Machine-learning estimates, not calculations

| Formula | Symmetry | Case | Functional | Remark | Result |
|---|---|---|---|---|---|
| 3C-SiC | F-43m | N_C-Se_Si complex | ML-HSE06 | shallow levels aren't counted | (+3/+2) level measured from the valence band maximum 0.44 eV |
| β-Si3N4 | - | P substituting for Si and a single Sn atom replacing Si side by side | ML-HSE06 | shallow levels aren't counted | +1/-1 level relative to the VBM 3.58 eV |
| hexagonal La2O3 | P-3m1 | Mg on La's site next to interstitial N | estimated HSE06 | shallow levels aren't counted | ε(-1/-2) − E_V 2.86 eV |
| wurtzite ZnO | P63mc | rhenium on the zinc site beside molybdenum in place of one zinc atom | ML-predicted HSE06 | shallow levels aren't counted | +6/+5 thermodynamic level (from VBM) 0.15 eV |
| zinc-blende ZnTe | - | 1NN complex of Li at an interstitial site with the Ni_Zn substitutional defect | ML-predicted HSE06 | shallow levels aren't counted | transition level above valence band (0/-1) 1.39 eV |
| hafnon (HfSiO4) | - | complex of a single Sc atom replacing Hf and a single F atom replacing O at nearest-neighbour separation | surrogate HSE06 | shallow levels aren't counted | transition level for 0/-2 relative to the VBM 5.96 eV |
| beta-Ga2O3 | C2/m | substitutional molybdenum on the gallium sublattice paired with substitutional zinc on the gallium sublattice | surrogate HSE06 | shallow levels aren't counted | E(+2/+1) − E_VBM 1.75 eV |
| α-Al2O3 | - | Li_Al-Ti_Al complex | ML-HSE06 | shallow levels aren't counted | +1/0 thermodynamic level (from VBM) 0.82 eV |
| hexagonal BN | - | Lu_B-Se_N complex | surrogate HSE06 | shallow levels aren't counted | thermodynamic charge transition level (+1/0) from the valence band 3.77 eV |
| diamond (C) | - | nearest-neighbor pair of a vacant carbon site and germanium at a carbon site | ML-HSE06 | shallow levels aren't counted | location of ε(0/-1) above the valence band edge 1.85 eV |
| diamond cubic Si | Fd-3m | Co on Si's site next to Sn on Si's site | estimated HSE06 | shallow levels aren't counted | ε(+1/0) above the valence band maximum 0.32 eV |
| Si2N2O | Cmc21 | substitutional Al impurity at the Si site paired with an interstitial vanadium atom | surrogate hybrid DFT (HSE06) | shallow levels aren't counted | transition level above valence band (+1/0) 3.21 eV |
| rhombohedral LaAlO3 | - | Li replacing an Al atom next to interstitial F | surrogate HSE06 | shallow levels aren't counted | transition level above valence band (0/-1) 0.98 eV |
| wurtzite BeO | - | magnesium in place of one beryllium atom beside a beryllium atom occupying an oxygen site | surrogate HSE06 | shallow levels aren't counted | (-3/-4) level measured from the valence band maximum 8.5 eV |
| HfO2 | Pca21 | Cu occupying one Hf site directly beside one Li atom in place of a host Hf atom | ML-estimated HSE06 | shallow levels aren't counted | -3/-4 ionization level above the VBM 2.12 eV |
| zinc-blende CdTe | - | Sn-on-Cd substitution directly beside interstitial Cu | ML-predicted HSE06 | shallow levels aren't counted | ε(+3/+1) above the valence band maximum 0.48 eV |
| alpha-quartz SiO2 | - | Zr substituting for Si as a nearest neighbour of one Y atom in place of a host Si atom | surrogate HSE06 | shallow levels aren't counted | ε(+1/0) referenced to the valence band edge 1.18 eV |
| zinc-blende InP | - | nearest-neighbor pair of a tantalum atom occupying an indium site and phosphorus on the indium site | ML-estimated HSE06 | shallow levels aren't counted | +1/0 level, VBM-referenced 1.21 eV |
| zinc-blende GaP | - | P vacancy paired with a V_P vacancy | estimated HSE06 | shallow levels aren't counted | transition level for -2/-3 relative to the VBM 2.24 eV |
| monoclinic ZrO2 | - | Ta_Zr-Zr_O complex | ML-predicted HSE06 | shallow levels aren't counted | transition level for 0/-1 relative to the VBM 4.54 eV |
| germanium | - | Mg substituting for Ge adjacent to an interstitial O atom | surrogate HSE06 | shallow levels aren't counted | 0/-2 level, VBM-referenced 0.1 eV |
| cuprite Cu2O | - | K_i defect immediately neighbouring interstitial H | surrogate HSE06 | shallow levels aren't counted | transition level above valence band (+1/0) 0.8 eV |
| 2H-WS2 | P63/mmc | C_W-Li_W pair | estimated HSE06 | shallow levels aren't counted | energy of the 0/-1 transition above the valence band top 0.28 eV |
| tetragonal SrTiO3 | - | Mg on the Sr sublattice and a single P atom replacing Sr side by side | ML-predicted HSE06 | shallow levels aren't counted | position of the +3/+1 level above the VBM 1.95 eV |
| rutile SnO2 | P42/mnm | chlorine interstitial paired with a chromium atom at an interstitial site | ML-predicted HSE06 | shallow levels aren't counted | +4/+3 ionization level above the VBM 1.01 eV |
| InGaZnO4 | P2/m | tungsten atom occupying an indium site next to a Fe_i interstitial, an ordered alloy | ML-HSE06 | shallow levels aren't counted | transition level for +5/+4 relative to the VBM 1.19 eV |
| zinc-blende ZnS | F-43m | Ag_Zn substitutional defect in the first coordination shell of Se at a site normally held by S | ML-HSE06 | shallow levels aren't counted | (0/-1) level measured from the valence band maximum 0.87 eV |
| cubic yttria | Ia-3 | vanadium at an interstitial site next to a Li atom occupying an Y lattice site | ML-predicted HSE06 | shallow levels aren't counted | transition level above valence band (+1/0) 3.18 eV |
| wurtzite AlN | P63mc | Nb_Al substitutional defect paired with substitutional B on the Al site at nearest-neighbour distance | ML-estimated HSE06 | shallow levels aren't counted | 0/-1 thermodynamic level (from VBM) 5.16 eV |
| bixbyite In2O3 | - | Y_In-C_i pair | ML-predicted HSE06 | shallow levels aren't counted | ε(+3/+2) above the valence band maximum 1.38 eV |
| wurtzite GaN | - | In on Ga's site next to interstitial Cr | surrogate HSE06 | shallow levels aren't counted | ε(+2/+1) − E_V 1.66 eV |
| zinc-blende GaAs | - | substitutional Ba on the Ga site as a nearest neighbour of F at a site normally held by As | ML-predicted HSE06 | shallow levels aren't counted | transition level above valence band (+1/-1) 0.94 eV |